Surrogate-model predictions

| formula | space group | system | theory | remark | result |
|---|---|---|---|---|---|
| Ca5SSe4 | Immm, No. 71 | - | ML-r2SCAN | - | high-frequency dielectric constant ε∞ (r2SCAN) 4.96 |
| rhombohedral NdAlO3(0001) on trigonal SnS2(0001) | - | - | ML-r2SCAN+rVV10 | this method failed a lab check | interface separation energy 0.33 J m-2 |
| Ga2Mg2O5 | C2/m, No. 12 | at 300 K | ML-r2SCAN | - | lattice thermal conductivity without isotope scattering 13.0 W m-1 K-1 |
| CeI17KMn2Na2Rb7 | P-1, No. 2 | - | ML-r2SCAN | - | electron effective mass m* 36 m₀ |
| (301) Ga5Hf4 surface | I4/mmm, No. 139 | - | ML-r2SCAN | - | ΔE_ads(H2O) at the r²SCAN level -1.07 eV |
| CoTe6O13 | P-1 | - | ML-HSE06 | - | estimated electronic band gap 3.72 eV |
| GeTe2 | C2 | - | ML-r2SCANh | - | estimated electronic band gap 1.06 eV |
| CoAl(110)/YVO4(110) (zircon structure) interface | - | - | ML-r2SCAN+rVV10 with HSE06 band edges | - | barrier height ΦBn 0.38 eV |